According to ML-r²SCAN shifted to the HSE06 gap, Li$_{8}$SnO$_{6}$ (space group P6$_{3}$cm) has a real refractive index (589 nm) of 1.70.

According to ML-r²SCAN, Sc$_{2}$Pd$_{3}$Al (space group P$\bar{3}$m1) has an ε$_{2}$^inter(1 eV) of 26.9.

At the ML-r²SCAN+rVV10 shifted to the HSE06 gap level, BaUHfS$_{6}$ (space group P$\bar{3}$1c) shows a direct contribution to the absorption coefficient at 589 nm of 0.1 per μm.

At the ML-r²SCAN+SOC level, C$_{16}$H$_{8}$F$_{2}$B$_{2}$O$_{2}$ (space group P2$_{1}$/c) shows a valence-band spin splitting of 0.00 meV.

According to ML-r²SCAN, Pt6Sn2Sc (space group I4/mmm) has a real part of the dielectric function at 633 nm of 1.1.

According to ML-r²SCAN+rVV10, Ca$_{4}$MnP$_{4}$ (space group P4$_{2}$/nmc) has a P(E$_{F}$) of 100 %.

According to ML-r²SCAN+U and HSE06, La7V9O24 (space group P1) has an intensity of the strongest infrared line of 3561 km/mol.

At the ML-r²SCAN level, Sr$_{2}$Cu$_{2}$Al (space group Immm) shows a position of the reflectivity dip of 452 nm.

At the ML-r²SCAN level, Ca$_{6}$MnO$_{8}$ (space group Fm$\bar{3}$m) (evaluated at temperature T = 300 K) shows a median heat-carrier MFP of 55 nm.

According to ML-r²SCAN, LaNiGa (space group P$\bar{6}$m2) has a net magnetic moment μ of 0.001 Bohr magnetons per atom.

At the ML-r²SCAN shifted to the HSE06 gap level, Na$_{3}$SbO(VO$_{4}$)$_{2}$ (space group P2$_{1}$2$_{1}$2$_{1}$) shows a birefringence at 589 nm of 0.042.

At the ML-r²SCAN level, CaRhGe$_{2}$ (space group P4/nmm) shows an ε$_{2}$^inter(0.5 eV) of 39.7.

At the ML-r²SCAN level, Ca$_{8}$PdBi$_{2}$ (space group C2/m) shows an ε$_{2}$^inter(2 eV) of 9.9.

According to ML-r²SCAN+rVV10, MoO$_{2}$F (space group P4/mbm) has a largest atomic magnetic moment of 0.285 Bohr magnetons.

According to ML-r²SCAN, Cs$_{5}$Sr$_{3}$ZrBiTe$_{6}$ (space group Pna2$_{1}$) has a zero-point energy of 14.3 meV per atom.

According to ML-r²SCAN, against HSE06's band edges, Zr on Ge's site in GeMo2O6 (space group C2/c) has an energy separation between the deepest defect level and the nearest band edge of 0.447 eV.

At the ML-r²SCAN level, RaO$_{2}$ (space group C2/c) shows a net magnetic moment μ of 0.000 Bohr magnetons per atom.

At the ML-r²SCAN level, La2Mg5Al (space group Amm2) shows a lowest principal unscreened plasma frequency of 2.29 eV.

According to ML-r²SCAN+rVV10, BaP$_{15}$ (space group P$\bar{1}$) has a Poisson ratio (ν) of 0.240.

According to ML-r²SCAN, Ag$_{6}$CoGa (space group P4/mmm) has a cohesive energy including spin-orbit coupling of 3.02 eV per atom.

According to ML-r²SCAN+rVV10 with HSE06 band edges, P42/mnm IrO2(101) on Fm-3m RaF2(111) (remark: this method failed a lab check) has a φ$_{Bp}$ of 4.87 eV.

According to ML-r²SCAN, Y$_{2}$MgPt$_{3}$Ga$_{4}$ (space group P$\bar{4}$m2) has a T$_{vis}$ of a 10 nm film of 39.2 %.

According to ML-r²SCAN, Ni$_{2}$Cu$_{2}$Au (space group Immm) has an ε$_{2}$^inter(0.75 eV) of 47.5.

At the ML-r²SCAN level, Sc$_{4}$Pt$_{2}$AgRh (space group R$\bar{3}$m) shows a reflectance R(λ$_{dip}$) of 24.0 %.

At the ML-r²SCAN level, Au3Zn2Al2 (space group P-1) shows a volume-normalized absorption cross section of a small nanosphere in water (700–1350 nm) of 3.46 μm²/μm³.

At the ML-r²SCAN level, La3Zn2Ga4Ni4Rh3 (space group P1) shows a cohesive energy of the solid of 4.41 eV per atom.

According to ML-HSE06, ZnPrInSe$_{3}$ (space group P2$_{1}$/m) (remark: 4f levels left out) has a bandgap calculated with spin–orbit coupling (SOC) of 1.64 eV.

At the ML-r²SCAN level, SrNiC (space group P4$_{2}$/mmc) shows an ε$_{2}$^inter(1.25 eV) of 13.3.

According to ML-r²SCAN and HSE06, CaSiRuO$_{5}$ (space group C2/c) has an ionic contribution to the dielectric constant of 14.1.

At the ML-r²SCAN level, Bi$_{3}$Rh$_{7}$Zn$_{2}$ (space group R$\bar{3}$m) shows an unscreened Drude ħω_p of 2.72 eV.

At the ML-r²SCAN level, Mg$_{2}$Pt$_{6}$Ni (space group Immm) shows an ε$_{2}$^inter(5 eV) of 5.44.

At the ML-r²SCAN level, YSr$_{3}$Pd$_{4}$ (space group P4/mmm) shows a modulus of hydrostatic compression of 54 GPa.